Estimates, from a fitted model

Columns: ML-estimated phonon thermal conductivity [W m⁻¹ K⁻¹]; ML-estimated highest phonon frequency ω_max [cm-1]
CdCuAs: 1.32, 185
LaAg0.7Au0.3Sb2: 1.85, 152
Pt0.99Rh0.01P2 (platinum rhodium phosphide): 47.2, 502
Mg6Ni15.52Os0.48Si7 (magnesium nickel osmium silicide): 3.78, 408
Yb0.66Tm0.34Zn2Sb2 (ytterbium thulium zinc antimonide) (P-3m1): 2.04, 196
N4O3: 2.10, 2111
La0.89Fe1.2Ni2.8Sb12.02 (lanthanum iron nickel antimonide): 1.70, 236
Ca0.8Mn13.2P7 (calcium manganese phosphide) (P-6): 5.8, 411
Ba12Pr: 0.89, 101
Te7GeAl3Sb: 0.96, 350
Ce2CuAs2O: 3.22, 358
Sc2NiS4 (scandium nickel sulfide): 4.60, 383
Te3Ir (Im-3): 6.3, 203
Cd1.4EuH0.6 (cadmium europium hydride): 2.17, 345
PdCo0.99Fe0.01As (palladium cobalt iron arsenide): 2.90, 275
Ag0.66CrZn0.34Se2 (silver chromium zinc selenide): 0.90, 285
TiTbBi intermetallic (F-43m): 4.47, 201
In2Se5Zn2 (P-3m1): 2.38, 273
LuCo0.1Ni0.9Sb (lutetium cobalt nickel antimonide): 4.02, 210
BaYb2S4: 2.15, 313
LiGa0.38Al0.62Te2 (lithium gallium aluminum telluride): 3.69, 375
InNbRu2 intermetallic: 5.7, 237
Sc2SeI: 4.40, 263
Y4SnRu intermetallic: 2.34, 208
Al0.39In0.61CuTe2 (aluminum indium copper telluride): 3.98, 308
Eu2Mg0.75Zn0.25Sb2 (europium magnesium zinc antimonide) (P6_3/mmc): 0.77, 224
In3Bi2Se (indium bismuth selenide): 0.94, 144
Si0.099Ge0.891Ti0.02Te: 1.29, 231
Cu0.01Bi1.97As0.03Te2Se: 0.83, 153
CoNbSi: 21.0, 446
La0.0546Ce0.8554Fe4Sb11.97: 1.51, 257
Ba0.92Fe4Sb11.84As0.2: 1.84, 248